Estimated by a model fitted to DFT

Fm-3m Al(100) on Fm-3m La(111) | ML-r2SCAN+rVV10 | work of separation 2.3 J/m²
Fe3O4(110)/ZnAl2O4(110) | ML-r2SCAN+rVV10 (remark: this method failed a lab check: work of separation) | work of separation 4.1 J/m²
BaTe(100)/WSe2(0001) | ML-r2SCAN+rVV10 | work of separation 0.3 J/m²
Pd(111)/WN(10-10) | ML-r2SCAN+rVV10 | work of separation 2.4 J/m²
P-6m2 WN(10-10) on Aem2 Bi2TeO5(100) | ML-r2SCAN+rVV10 (remark: this method failed a lab check: work of separation) | work of separation 0.7 J/m²
Au(111)/Ge(100) | ML-r2SCAN+rVV10 (remark: this method failed a lab check: work of separation) | work of separation 1.9 J/m²
cubic C(111)/InP(111)B | ML-r2SCAN+rVV10 | work of separation 1.1 J/m²
Li(100)/Zr3GeO8(001) | ML-r2SCAN+rVV10 (remark: this method failed a lab check: work of separation) | work of separation 2.7 J/m²
TiW(110) [bcc (110)]/Pb(111) | ML-r2SCAN+rVV10 | work of separation 2.3 J/m²
Pnma Pt3Ge2(100) on P-6m2 WC(11-20) | ML-r2SCAN+rVV10 | work of separation 3.8 J/m²
In(001)/Ti8C5(01-15) | ML-r2SCAN+rVV10 | work of separation 2.6 J/m²
TiB(101)/cubic NbN(100) | ML-r2SCAN+rVV10 | work of separation 3.4 J/m²
In(001)/Mo5Si3(100) | ML-r2SCAN+rVV10 | work of separation 2.7 J/m²
WC(11-20)/RbBr(110) | ML-r2SCAN+rVV10 (remark: this method failed a lab check: work of separation) | work of separation 0.7 J/m²
tetragonal MoO2(001)/KAlF4(001) | ML-r2SCAN+rVV10 (remark: this method failed a lab check: work of separation) | work of separation 0.3 J/m²
Co2MnSi(111)/Bi4O7(010) | ML-r2SCAN+rVV10 (remark: this method failed a lab check: work of separation) | work of separation 2.6 J/m²